Values estimated by a neural network for possibly hypothetical materials.

[ML-r2SCAN+rVV10 with HSE06 band edges] monolayer HfSe2 on Pt(100) (remark: this method failed a lab check): n-type barrier height = 0.49 eV
[ML-r2SCAN+rVV10 with HSE06 band edges] 1L-GaTe on a Ca2N electrode (remark: this method failed a lab check): n-type barrier height = 0.48 eV
[ML-r2SCAN+rVV10 with HSE06 band edges] monolayer HfS2 on Mo(111) (remark: this method failed a lab check): n-type barrier height = 0.38 eV
[ML-r2SCAN+rVV10 with HSE06 band edges] 1L-MoSi2N4 on a TiC (100) electrode (remark: this method failed a lab check): n-type barrier height = 0.77 eV
[ML-r2SCAN+rVV10 with HSE06 band edges] 1L-MoSi2N4 on a Ru (0001) electrode (remark: this method failed a lab check): n-type barrier height = 0.35 eV
[ML-r2SCAN+rVV10 with HSE06 band edges] 1L-MoSe2 on a VS2 electrode (remark: this method failed a lab check): n-type barrier height = 1.51 eV
[ML-r2SCAN+rVV10 with HSE06 band edges] monolayer WSi2N4 on IrTe2 (remark: this method failed a lab check): n-type barrier height = 1.99 eV
[ML-r2SCAN+rVV10 with HSE06 band edges] monolayer PdS2 on VN(100) (remark: this method failed a lab check): n-type barrier height = 0.43 eV
[ML-r2SCAN+rVV10 with HSE06 band edges] 1L-ZrS3 on a ZrTe2 electrode (remark: this method failed a lab check): n-type barrier height = 0.36 eV
[ML-r2SCAN+rVV10 with HSE06 band edges] 1L-SnO on a Ti (11-20) electrode (remark: this method failed a lab check): n-type barrier height = 1.96 eV
[ML-r2SCAN+rVV10 with HSE06 band edges] 1L-PtTe2 on an In (101) electrode (remark: this method failed a lab check): n-type barrier height = 0.60 eV
[ML-r2SCAN+rVV10 with HSE06 band edges] 1L-PbI2 on a Pb (110) electrode (remark: this method failed a lab check): n-type barrier height = -0.28 eV
[ML-r2SCAN+rVV10 with HSE06 band edges] monolayer HfS2 on Ag(111) (remark: this method failed a lab check): n-type barrier height = 0.24 eV
[ML-r2SCAN+rVV10 with HSE06 band edges] 1L-TiS3 on a ZrSiTe electrode (remark: this method failed a lab check): n-type barrier height = 0.37 eV
[ML-r2SCAN+rVV10 with HSE06 band edges] 1L-HfSe2 on a Ta2Se electrode (remark: this method failed a lab check): n-type barrier height = 0.18 eV
[ML-r2SCAN+rVV10 with HSE06 band edges] 1L-Sb2Te3 on a MoSi2 (110) electrode (remark: this method failed a lab check): n-type barrier height = -0.24 eV
[ML-r2SCAN+rVV10 with HSE06 band edges] 1L-MoSe2 on an Ag (110) electrode (remark: this method failed a lab check): n-type barrier height = 0.44 eV
[ML-r2SCAN+rVV10 with HSE06 band edges] 1L-PtS2 on a 1T-TaS2 electrode (remark: this method failed a lab check): n-type barrier height = 0.96 eV
[ML-r2SCAN+rVV10 with HSE06 band edges] monolayer BiOCl on Au(110) (remark: this method failed a lab check): n-type barrier height = -0.09 eV
[ML-r2SCAN+rVV10 with HSE06 band edges] 1L-h-BN on a VS2 electrode (remark: this method failed a lab check): n-type barrier height = 3.99 eV
[ML-r2SCAN+rVV10 with HSE06 band edges] 1L-antimonene on a Ru (10-11) electrode (remark: this method failed a lab check): n-type barrier height = 0.95 eV
[ML-r2SCAN+rVV10 with HSE06 band edges] monolayer SnS2 on Nb(110) (remark: this method failed a lab check): n-type barrier height = 1.06 eV
[ML-r2SCAN+rVV10 with HSE06 band edges] 1L-MoS2 on a W (110) electrode (remark: this method failed a lab check): n-type barrier height = 0.79 eV
[ML-r2SCAN+rVV10 with HSE06 band edges] 1L-GaTe on a Rh (100) electrode (remark: this method failed a lab check): n-type barrier height = 0.90 eV
[ML-r2SCAN+rVV10 with HSE06 band edges] 1L-h-BN on an AuIn2 (111) electrode (remark: this method failed a lab check): n-type barrier height = 2.69 eV
[ML-r2SCAN+rVV10 with HSE06 band edges] 1L-h-BN on a RhTe2 electrode (remark: this method failed a lab check): n-type barrier height = 3.83 eV
[ML-r2SCAN+rVV10 with HSE06 band edges] monolayer MoSe2 on In(001) (remark: this method failed a lab check): n-type barrier height = 0.53 eV
[ML-r2SCAN+rVV10 with HSE06 band edges] 1L-SnSe2 on a Td-WTe2 electrode (remark: this method failed a lab check): n-type barrier height = 0.21 eV
[ML-r2SCAN+rVV10 with HSE06 band edges] 1L-Sb2Te3 on a Bi (01-12) electrode (remark: this method failed a lab check): n-type barrier height = -0.15 eV
[ML-r2SCAN+rVV10 with HSE06 band edges] 1L-BiOBr on a Ca2N electrode (remark: this method failed a lab check): n-type barrier height = -0.67 eV
[ML-r2SCAN+rVV10 with HSE06 band edges] 1L-α-In2Se3 (octahedral In down) on a NiAl (110) electrode (remark: this method failed a lab check): n-type barrier height = -0.15 eV
[ML-r2SCAN+rVV10 with HSE06 band edges] 1L-HfS2 on a NiTe2 electrode (remark: this method failed a lab check): n-type barrier height = 0.28 eV